SrCa2YbAu2N2 (Cmcm); ML-r2SCAN meta-GGA (remark: without LO-TO splitting); highest-frequency Γ mode without LO–TO splitting 473 cm⁻¹
Y3Te2S2 (C2/m); ML-r2SCAN meta-GGA (remark: without LO-TO splitting); highest-frequency Γ mode without LO–TO splitting 276 cm⁻¹
Cd2SeS (P3m1); ML-HSEsol (remark: without LO-TO splitting); highest-frequency Γ mode without LO–TO splitting 274 cm⁻¹
K7Ta(SeO4)6 (R-3); ML-r2SCAN meta-GGA (remark: without LO-TO splitting); highest-frequency Γ mode without LO–TO splitting 965 cm⁻¹
CaPdTeO6 (P312); ML-r2SCAN meta-GGA (remark: without LO-TO splitting); highest-frequency Γ mode without LO–TO splitting 674 cm⁻¹
Gd2FeCrO6 (P21/c); ML-r2SCAN+U (remark: without LO-TO splitting); highest-frequency Γ mode without LO–TO splitting 661 cm⁻¹
NaAlSiS4 (I-4); ML-r2SCAN meta-GGA (remark: without LO-TO splitting); highest-frequency Γ mode without LO–TO splitting 550 cm⁻¹
Mo3ReC2 (P-6m2); ML-r2SCAN meta-GGA (remark: without LO-TO splitting); highest-frequency Γ mode without LO–TO splitting 599 cm⁻¹
calcium thorium phosphate (CaTh(PO4)2) (P2_1); ML-r2SCAN meta-GGA (remark: without LO-TO splitting); highest-frequency Γ mode without LO–TO splitting 1127 cm⁻¹
LaSCl (P4/nmm); ML-r2SCAN+U (remark: without LO-TO splitting); highest-frequency Γ mode without LO–TO splitting 287 cm⁻¹
BiMgTaO5 (Pbca); ML-r2SCAN meta-GGA (remark: without LO-TO splitting); highest-frequency Γ mode without LO–TO splitting 861 cm⁻¹
Fe5Si2As3P5 (P2_1/c); ML-r2SCAN meta-GGA (remark: without LO-TO splitting); highest-frequency Γ mode without LO–TO splitting 493 cm⁻¹